Estimated by a model fitted to DFT

[estimated HSE06] m-HfO2, Re on Hf's site next to Y on Hf's site: binding energy (attraction positive) for Re_Hf(0) + Y_Hf(-1) → Re_Hf–Y_Hf(-1) = 0.08 eV
[ML-r2SCAN] GaSb [F-43m], mobile interstitial Pt [0], zinc-blende: diffusion barrier = 0.48 eV
[surrogate HSE06] monoclinic ZrO2, extra, interstitial K atom beside Si in place of one Zr atom: complex binding energy with E_F at the conduction band's bottom = 0.38 eV
[ML-estimated HSE06] β-Ga2O3, complex of Li at a Ga site and Nb at a Ga site (remark: shallow levels aren't counted): (+2/+1) level measured from the valence band maximum = 0.6 eV
[surrogate r2SCAN] Nb [Im-3m], Fe migration by the vacancy mechanism, bcc, on Nb's site, paired with a vacancy of Nb: long-range migration barrier = 1.11 eV
[ML-predicted r2SCAN] SnO2 [P42/mnm], Mo migration by the interstitial mechanism, rutile, charge +2: migration energy = 1.29 eV
[ML-predicted HSE06] bixbyite In2O3, Al on In's site next to Mo on In's site: pair binding energy (Al_In(0) + Mo_In(+1) → Al_In–Mo_In(+1)) = 0.01 eV
[estimated HSE06] 2H-MoS2, nearest-neighbor pair of Lu at a Mo site and Cl in place of one S atom: binding energy when E_F lies at the conduction band's bottom = 0.33 eV
[ML-estimated HSE06] θ-Al2O3, interstitial H next to interstitial Ni: binding energy (positive if they attract) (between neutral defects) = 1.78 eV
[ML-predicted HSE06] alpha-quartz SiO2, Sn substituting for Si next to an empty O lattice site: binding energy of the complex formed via Sn_Si(0) + v_O(+2) → Sn_Si–v_O(+2) = 1.24 eV
[estimated HSE06] 4H-SiC, Al on Si's site next to N on Si's site: stabilization energy of the pair in Al_Si(-1) + N_Si(-1) → Al_Si–N_Si(-2) = -0.11 eV
[ML-predicted HSE06] α-SnO [P4/nmm], La at a site normally held by Sn in the first coordination shell of F at a site normally held by O (remark: shallow levels aren't counted): E(+2/0) − E_VBM = 0.13 eV
[ML-HSE] diamond cubic Si, Cu in an interstitial position adjacent to vanadium in an interstitial position: pair binding energy for (Cu_i-vanadium_i)^{0} formed from Cu_i^{0} + vanadium_i^{0} (positive if bound) = 0.93 eV
[surrogate r2SCAN] LiTaO3 [R3c], Mn_i in the +1 charge state, rhombohedral: energy barrier for diffusion (excluding formation) = 1.12 eV
[ML-predicted HSE06] hexagonal La2O3, nearest-neighbor pair of tungsten replacing a lanthanum atom and substitutional carbon on the oxygen sublattice (remark: shallow levels aren't counted): thermodynamic charge transition level (-1/-3) from the valence band = 4.73 eV
[ML-estimated r2SCAN] Rh, Re substituting Rh and migrating via a Rh vacancy, fcc: rate-limiting migration barrier = 1.94 eV
[ML-estimated r2SCAN] bulk 2H-WSe2, Ca in interstitial configuration in the +2 charge state: migration enthalpy = 1.46 eV
[surrogate HSE06] zinc-blende GaP, complex of a W atom occupying a Ga site and a vacancy on the Ga site (remark: shallow levels aren't counted): charge transition level (0/-1) below the conduction band minimum = 1.69 eV
[ML-estimated HSE06] wurtzite AlN, one Sr atom in place of a host Al atom and the Na-on-Al substitution side by side (remark: shallow levels aren't counted): ε(-2/-3) − E_V = 2.57 eV
[ML-HSE06] wurtzite BeO, C on Be's site next to Ga on Be's site (remark: shallow levels aren't counted): energy of the +3/+1 transition above the valence band top = 4.24 eV
[ML-estimated HSE06] cubic BAs [F-43m], complex of an As_B substitution and La at a B site: binding energy (positive if they attract) (Fermi level at the valence band's top) = 0.06 eV
[ML-predicted r2SCAN] Al [Fm-3m], K migration by the vacancy mechanism, fcc, on Al's site, paired with a vacancy of Al: migration enthalpy = 1.24 eV
[ML-predicted HSE06] zinc-blende SiGe [F-43m], nearest-neighbour pair of the B_Ge substitutional defect and an extra Fe atom between lattice sites, an ordered alloy: binding energy at E_F = mid-gap = 0.47 eV
[estimated HSE06] hexagonal GaN, first-neighbour pair formed by W substituting for Ga and F occupying one N site (remark: shallow levels aren't counted): +1/0 charge-state transition energy above the VBM = 2.87 eV
[estimated HSE06] hafnon, HfSiO4, nearest-neighbour configuration of interstitial H and the Na_i defect: binding energy (positive if they attract) (H_i(-1) + Na_i(-1) → H_i–Na_i(-2)) = 0.24 eV
[ML-predicted HSE06] Hf0.5Zr0.5O2 in hafnia's polar orthorhombic form, with Hf and Zr in alternate (001) planes, nearest-neighbor pair of Ti at a Zr site and Ge substituting for Hf (remark: shallow levels aren't counted): position of the -3/-4 level above the VBM = 5.42 eV
[estimated HSE06] sinoite (Si2N2O), Zn-on-Si substitution paired with Si substituting for N at nearest-neighbour distance (remark: shallow levels aren't counted): thermodynamic charge transition level (+3/+2) from the valence band = 0.84 eV
[estimated HSE06] wurtzite ZnO, nearest-neighbour pair of a single Ni interstitial and Ag occupying one Zn site: binding energy associated with Ag_Zn(0) + Ni_i(+1) → Ag_Zn–Ni_i(+1) = 1.31 eV
[estimated HSE06] rock-salt MgO, Te at a site normally held by O immediately neighbouring one Ge atom in place of a host Mg atom: defect-pair binding energy for Ge_Mg(+2) + Te_O(+2) → Ge_Mg–Te_O(+4) = -0.79 eV
[estimated HSE06] ZnSe [F-43m], mobile interstitial Mn with charge +3, zinc-blende: rate-limiting migration barrier = 0.82 eV
[surrogate HSE06] β-Si3N4, B_Si-Ga_N pair: pair binding energy for a Fermi level at the valence band's top = 4.1 eV
[estimated HSE06] diamond, vacancy of C next to interstitial Li: energy gain upon v_C(-2) + Li_i(0) → v_C–Li_i(-2) = 6.71 eV